ordered SrAl0.75Ga0.25 (Pmm2, No. 25) | ML-r2SCAN meta-GGA | plasma frequency: 2.7 eV
hexagonal Mg(0001) deposited on trigonal La2O2S(0001) | ML-r2SCAN+rVV10 with HSE06 band edges (remark: this method failed a lab check) | electron barrier height: 0.8 eV
CuZn(110) deposited on baddeleyite-structured ZrO2(−111) | ML-r2SCAN+rVV10 (remark: this method failed a lab check) | reversible work per unit area to separate the interface into two free surfaces: 0.9 J m⁻²
GeS2 (I-42d, No. 122) | ML-r2SCAN+rVV10, without spin-orbit coupling, over all directions | electron effective mass m*: 0.9 m₀